Estimates, from a fitted model

Columns: ML-estimated Young's modulus [GPa]; ML-estimated room-temperature thermal conductivity [W/(cm K)]; ML-estimated enthalpy of formation ΔH_f [eV/atom]; ML-estimated atomic volume [Å³]
AlBS 162 0.17 -0.69 14.3
ZrTiPtNbHfC₅ 324 0.12 -0.74 11.7
Ti₀.₅₄Ta₀.₂₀₂₄P₀.₀₁₇₆V₀.₂₄C 477 0.19 -0.81 10.2
Rb₄Hf₀.₆Zr₀.₄O₄ 38.5 0.009 -2.33 22
W₂Pt₃ 354 0.23 -0.26 15.1
Ag₅Sn 76 0.64 -0.02 17.9
Co6As 187 0.16 -0.06 11.7
Mn₃Ga₀.₄Sn₀.₆C 173 0.046 -0.14 12.5